Estimated by a model fitted to DFT

formula; space group; system; method; result
HfO2; Pca21; nearest-neighbor pair of Lu substituting for Hf and an As_O substitution; ML-predicted HSE06; binding energy of the neutral pair 2.3 eV
cubic diamond (C); -; complex of substitutional Be on the C sublattice and a Cl atom at an interstitial site; surrogate HSE06; binding energy (positive if they attract) (Be_C(-2) + Cl_i(+1) → Be_C–Cl_i(-1)) 4.35 eV